Surrogate-model predictions

{"formula": "low quartz (silicon dioxide)", "case": "H–vacancy defect pair (Hᵢ–V_O)", "xc": "surrogate HSE06", "remark": "shallow levels aren't counted", "transition level above valence band (+1/0) [eV]": 5.48}
{"formula": "theta-aluminium oxide", "case": "C–P defect pair (Cᵢ–P_Al)", "xc": "ML-estimated HSE06", "remark": "shallow levels aren't counted", "transition level above valence band (+3/+2) [eV]": 1.48}
{"formula": "magnesia", "case": "Na–Ca defect pair (Na_Mg–Ca_Mg)", "xc": "estimated HSE06", "remark": "shallow levels aren't counted", "transition level below conduction band (0/-1) [eV]": 5.99}
{"formula": "c-indium sesquioxide", "case": "Sc–Cu defect pair (Sc_In–Cu_In)", "xc": "estimated HSE06", "remark": "shallow levels aren't counted", "transition level above valence band (0/-1) [eV]": 1.36}
{"formula": "beta-trisilicon tetranitride", "case": "Li–Al defect pair (Liᵢ–Al_Si)", "xc": "surrogate HSE06", "binding energy (positive if they attract) (Al_Si(-1) + Li_i(-1) → Al_Si–Li_i(-2)) [eV]": -0.27}
{"formula": "cubic Sc2O3", "sg": "Ia-3", "case": "Ca on Sc's site next to interstitial C", "xc": "ML-estimated HSE06", "remark": "shallow levels aren't counted", "transition level above valence band (-2/-3) [eV]": 4.4}
{"formula": "fluorite cerium(IV) oxide", "case": "H–P defect pair (Hᵢ–P_Ce)", "xc": "estimated HSE06", "binding energy (positive if they attract) (P_Ce(+1) + H_i(+1) → P_Ce–H_i(+2)) [eV]": 0.76}
{"formula": "gallium(III) nitride", "case": "Cu–Ca defect pair (Cuᵢ–Ca_Ga)", "xc": "ML-predicted HSE06", "binding energy (positive if they attract) (between neutral defects) [eV]": 3.6}
{"formula": "monoclinic gallia", "case": "In–As defect pair (In_Ga–As_O)", "xc": "estimated HSE06", "binding energy (positive if they attract) (As_O(-1) + In_Ga(0) → As_O–In_Ga(-1)) [eV]": -0.04}
{"formula": "zircon (ZrSiO₄)", "case": "Ni–Al defect pair (Niᵢ–Al_Si)", "xc": "ML-HSE06", "binding energy (positive if they attract) (between neutral defects) [eV]": 3.72}
{"formula": "anatase (titania)", "case": "Sn–As defect pair (Sn_Ti–As_Ti)", "xc": "estimated HSE06", "binding energy (positive if they attract) (As_Ti(-1) + Sn_Ti(0) → As_Ti–Sn_Ti(-1)) [eV]": 0.08}
{"formula": "A-lanthanum(III) oxide", "case": "C–Si defect pair (Cᵢ–Si_O)", "xc": "ML-predicted HSE06", "remark": "shallow levels aren't counted", "transition level above valence band (0/-2) [eV]": 3.85}
{"formula": "m-zirconium oxide", "case": "O–As defect pair (Oᵢ–As_O)", "xc": "estimated HSE06", "remark": "shallow levels aren't counted", "transition level above valence band (+1/-1) [eV]": 3.2}
{"formula": "boron nitride", "sg": "F4̄3m", "case": "vacancy–Mg defect pair (V_N–Mg_B)", "xc": "surrogate HSE06", "binding energy (positive if they attract) (between neutral defects) [eV]": 7.07}
{"formula": "4H-SiC", "sg": "P63mc", "case": "Cl on Si's site next to interstitial F", "xc": "surrogate HSE06", "binding energy (positive if they attract) (Cl_Si(+2) + F_i(-1) → Cl_Si–F_i(+1)) [eV]": 2.25}
{"formula": "monoclinic hafnium dioxide", "sg": "P2₁/c", "case": "Li–Li defect pair (Liᵢ–Li_Hf)", "xc": "surrogate HSE06", "remark": "shallow levels aren't counted", "transition level above valence band (0/-2) [eV]": 1.44}